Machine-learning estimates, not calculations

Pm-3m SrTiO3(100) on R-3m B6O(0001); ML-estimated r²SCAN+rVV10; separation work 2.22 J/m²
TaAs2 (20-1) [C2/m] on Co2FeAl (111) [Fm-3m]; ML-estimated r²SCAN+rVV10; separation work 3.06 J/m²